Machine-learning estimates, not calculations

With estimated r2SCAN+rVV10, we obtain for the W<sub>2</sub>B (101) (CuAl2 structure)–Pb (111) interface (remark: this method has passed no lab check, and failed one on pairs that react) a separation work of 2.3 J/m^2.

With estimated r2SCAN+rVV10, we obtain for Ca(111) on Nb2O5(110) (B-type pentoxide structure) (remark: this method failed a lab check: a work of adhesion's change between two substrates) a separation work of 3 J/m^2.

With estimated r2SCAN+rVV10, we obtain for Y(0001) on ZrO2(101) (tetragonal zirconia structure) (remark: this method failed a lab check: a work of adhesion's change between two substrates) a separation work of 2.1 J/m^2.

Calculations on the K-ended KMgF<sub>3</sub> (001) (cubic perovskite structure)–AgMg (110) interface with estimated r2SCAN+rVV10 (remark: this method failed a lab check: a work of adhesion's change between two substrates) yield a separation work of 0.3 J/m^2.

With estimated r2SCAN+rVV10, we obtain for the Pm-3m TiIr<sub>3</sub> (100)/I4<sub>1</sub>md NbP (001) interface an ideal work of separation (W<sub>sep</sub>) of 5.5 J/m^2.

With estimated r2SCAN+rVV10, we obtain for the Pm-3m TmTl (111)/P-3m1 SrMg<sub>2</sub>N<sub>2</sub> (0001) interface (remark: this method failed a lab check: work of separation) an ideal work of separation (W<sub>sep</sub>) of 1.4 J/m^2.

Calculations on Fd-3m LiZn(100) on Fm-3m TbTe(100) with estimated r2SCAN+rVV10 yield an ideal work of separation (W<sub>sep</sub>) of 1.1 J/m^2.

Calculations on the Fm-3m Rh (100)/Pc Ag<sub>2</sub>ZnSiO<sub>4</sub> (010) interface with estimated r2SCAN+rVV10 (remark: this method failed a lab check: work of separation) yield an ideal work of separation (W<sub>sep</sub>) of 2.1 J/m^2.

With estimated r2SCAN+rVV10, we obtain for the Im-3m W (100)/Fm-3m Ir (111) interface an ideal work of separation (W<sub>sep</sub>) of 6.2 J/m^2.

Calculations on the Fm-3m Cu (111)/I-42d SiO<sub>2</sub> (001) interface with estimated r2SCAN+rVV10 (remark: this method failed a lab check: work of separation) yield an ideal work of separation (W<sub>sep</sub>) of 1.4 J/m^2.

With estimated r2SCAN+rVV10, we obtain for P6222 NbSi2(10-10) on Fm-3m MnS(100) (remark: this method failed a lab check: work of separation) an ideal work of separation (W<sub>sep</sub>) of 1.5 J/m^2.

With estimated r2SCAN+rVV10, we obtain for the P6<sub>3</sub>/mmc BN (0001)/P2<sub>1</sub>/m PbTi<sub>3</sub>O<sub>7</sub> (001) interface an ideal work of separation (W<sub>sep</sub>) of 0.4 J/m^2.

With estimated r2SCAN+rVV10, we obtain for Nb(110) on LaAlO3(11−20) (rhombohedral perovskite structure) (remark: this method failed a lab check: a work of adhesion's change between two substrates) a separation work of 2 J/m^2.

With estimated r2SCAN+rVV10, we obtain for Fd-3m LuRh2(100) on Im-3m Fe(110) an ideal work of separation (W<sub>sep</sub>) of 3.9 J/m^2.

Calculations on the P6<sub>3</sub>/mmc Ti<sub>2</sub>AlC (0001)/Pnma MoGe<sub>2</sub> (100) interface with estimated r2SCAN+rVV10 yield an ideal work of separation (W<sub>sep</sub>) of 4.3 J/m^2.

With estimated r2SCAN+rVV10, we obtain for the Cmc2<sub>1</sub> WP<sub>2</sub> (010)/Pm-3m LuMg (100) interface an ideal work of separation (W<sub>sep</sub>) of 3.9 J/m^2.